Machine-learning estimates, not calculations

| Crystal | Theory | Remark | Work of separation [J m⁻²] |
|---|---|---|---|
| tetragonal Tb2O2Te(102) grown on trigonal Ag2BaS2(0001) | estimated r2SCAN+rVV10 | - | 0.82 |
| F-43m ZnS(110) on Pbcn CaNb2O6(100) | estimated r2SCAN+rVV10 | - | 0.46 |
| cubic Rb2O(100) grown on tetragonal YPO4(110) | estimated r2SCAN+rVV10 | - | 0.33 |
| L12 VIr3(100) grown on kagome CoSn(0001) | estimated r2SCAN+rVV10 | - | 5.35 |
| α-Ga(001) grown on orthorhombic Y3TaO7(110) | estimated r2SCAN+rVV10 | this method failed a lab check: work of separation | 0.97 |
| hcp Os(0001) grown on fcc Pt(100) | estimated r2SCAN+rVV10 | - | 5.21 |
| P6/mmm ThNi2(10-10) on P63/mmc Zr2N2S(0001) | estimated r2SCAN+rVV10 | this method failed a lab check: work of separation | 2.48 |
| Pm-3m SrMg(110) on R-3m B6P(10-11) | estimated r2SCAN+rVV10 | this method failed a lab check: work of separation | 2.41 |
| rhombohedral KBrO3(11-20) grown on monoclinic NdS2(100) | estimated r2SCAN+rVV10 | - | 0.76 |
| tetragonal MoSi2(001) grown on cubic RhSi(100) | estimated r2SCAN+rVV10 | - | 3.29 |
| Pnnm NiSb2(010) on Pbca HfO2(011) | estimated r2SCAN+rVV10 | this method failed a lab check: work of separation | 0.7 |
| trigonal La2O3(0001) grown on rhombohedral KErTe2(10-11) | estimated r2SCAN+rVV10 | - | 0.55 |
| rhombohedral PdCoO2(0001) grown on hexagonal Li3P(10-10) | estimated r2SCAN+rVV10 | this method failed a lab check: work of separation | 2.26 |
| P63/mmc Pt2B(10-10) on I-42d AgAlSe2(103) | estimated r2SCAN+rVV10 | this method failed a lab check: work of separation | 1.5 |
| monoclinic Ir4Si5(001) grown on rhombohedral KLaO2(10-14) | estimated r2SCAN+rVV10 | this method failed a lab check: work of separation | 1.31 |
| tetragonal NbPd3(001) grown on orthorhombic Ba5Sb4(100) | estimated r2SCAN+rVV10 | this method failed a lab check: work of separation | 2.27 |